Machine-learning estimates, not calculations

Crystal & Symmetry & System & Theory & Remark & Result \\
\hline
c-boron nitride & - & Hf$_\text{B}$–Ag$_\text{B}$ pair & ML-estimated HSE06 & - & pairing energy ((Ag$_\text{B}$–Hf$_\text{B}$)$^{0}$ from Ag$_\text{B}^{-}$ + Hf$_\text{B}^{+}$, isolated defects minus complex) 1.3 eV \\
alpha-quartz SiO2 & P3221 & As on O's site next to N on O's site & surrogate HSE06 & shallow levels aren't counted & triple donor level (3+/2+) above E$_v$ 0.3 eV \\